Estimates, from a fitted model

# ML-estimated Debye temperature Θ_D [K]
TiNi₂Au, 320
TbAu₂N₂, 240
LaPb0.29Ba0.71NiO4, 350
H₁₃C₆AuF₃O, 230
LuOs₃P₂, 300
BaNd2Sn3O10, 470
AlIr2B2, 380
praseodymium diarsenide (PrAs₂) (space group No. 123), 280
BaSr₂Sb₂ (space group No. 139), 180
Au₀.₀₇Pd₀.₉₃Te₂, 210
Ag₅Pt, 240
K(OsSb₃)₄, 250
AlIn₂₀Ge₂, 130
HfFe₂Ge, 430
Ir₀.₉₁Se₁.₉₂S₀.₀₈, 250
Sr₈Ga₂₆.₉Si₁₉.₁, 330
Mn₃Ge₂Te₆, 160
RbBaOF, 240
Rb₄PdI₈, 100
MgPdCuNiTi₄O₁₂, 570
HoZn₂Si₂, 370
Ge2S, 270
Y5Tl4, 180
La₃Sn₄Pd₄, 230
Al9EuFe2, 440
LuW₂Sn, 260
Zr₂Ni₀.₄₆Fe₀.₅₄, 240
NdBr₂B₂C, 260
NdRuC₂, 400
Dy5Fe2B6, 410
EuMg₅Pt, 260
BaP₂Zn₃Ru₄O₁₇, 400